Estimates, from a fitted model

# ML-estimated bandgap [electron-volts]; ML-estimated volume per atom [Å³]; ML-estimated highest phonon frequency ω_max [cm-1]; ML-estimated nanoindentation hardness [gigapascals]; ML-estimated characteristic Debye temperature [kelvin]
Rb0.25Cs0.75I3, 1.67, 47.5, 172, 0.399, 88.5
Mg2YGaS5 (Cmc21, no. 36), 3.26, 20.7, 420, 3.76, 352
CsCe0.7La0.3S2, 2.56, 32.6, 279, 1.70, 208
KTaS3, 1.12, 23.9, 427, 1.75, 222
Cs2LiYBr2.4Cl3.6, 6.73, 30.9, 277, 0.81, 180
Bi0.1P0.9, 0.46, 20.7, 491, 4.09, 290
Ba0.977Sr0.027V1.013Si1.8858Ge0.0993O7, 2.90, 12.94, 1114, 8.0, 488
CuSbPbS1.81Se1.19, 1.04, 23.8, 310, 1.11, 196
Ba3.8Ca0.2As2.6, 0.98, 36.0, 185, 1.78, 175
EuZnCrSe4, 1.18, 23.2, 270, 2.92, 227
KBa2Br5, 6.14, 34.7, 144, 0.353, 162
Na4Al4Ge19, 0.77, 22.6, 334, 3.62, 285
EuZrS2.2O0.8, 1.35, 20.1, 492, 4.13, 315
Ir6In32Te20.58Se0.42, 0.51, 27.7, 189, 1.90, 174
CaSmAgSe3 (P21/m, no. 11), 2.01, 24.9, 199, 1.79, 223
KInSnS3.92O0.08, 2.56, 28.2, 426, 1.46, 186